Approximate values: calculated results with some random noise added.

For reference, the approximate r²SCAN conduction band offset (In0.25Ga0.75N less GaN) for the In0.25Ga0.75N/GaN(0001) heterojunction is -0.40 eV.
For the conduction band offset (In0.5Al0.5P less In0.5Ga0.5P) of the In0.5Al0.5P/In0.5Ga0.5P(001) heterojunction, approximate r²SCAN yields about 0.3 eV.
With exchange and correlation described by approximate r²SCAN, the conduction band offset (Si0.5Ge0.5 less Si) for the interface between the Si0.5Ge0.5 film and the Si(110) substrate (remark: the alloy is an ordered stand-in) is about -0.11 eV.
The approximate r²SCAN result for the conduction band offset (Al0.25Ga0.75As less GaAs) of the interface of Al0.25Ga0.75As on GaAs(001) is 0.21 eV.
In the case of the interface between the Si0.75Ge0.25 film and the Si(110) substrate (remark: the alloy is an ordered stand-in), the conduction band offset (Si0.75Ge0.25 less Si) from approximate HSE06 is 0.0 eV.
At the approximate HSE06 level, the conduction band offset (Si0.75Ge0.25 less Si) for the interface of Si0.75Ge0.25 on Si(110) (remark: the alloy is an ordered stand-in) is about -0.15 eV.
For a system consisting of the interface of Ge on Si0.25Ge0.75(001) (remark: the alloy is an ordered stand-in), the approximate r²SCAN conduction band offset (Ge less Si0.25Ge0.75) is 0.13 eV.
Next is the interface of GaAs on Ge(110), where approximate HSE06 puts the conduction band offset (GaAs less Ge) at about 0.06 eV.
Here the conduction band offset (Ge less Si) for the interface of Ge on Si(111) is given by approximate HSE06 as 0.32 eV.
The approximate HSE06 number for the conduction band offset (In0.25Ga0.75N less GaN) of the In0.25Ga0.75N/GaN(0001) heterojunction is -0.6 eV.
For the conduction band offset (Si0.75Ge0.25 less Si) for the interface between the Si0.75Ge0.25 film and the Si(001) substrate (remark: the alloy is an ordered stand-in), the approximate HSE06 value is about -0.15 eV.
The entry for the In0.5Al0.5As/InP(001) heterojunction records the approximate HSE06 conduction band offset (In0.5Al0.5As less InP) as 0.30 eV.
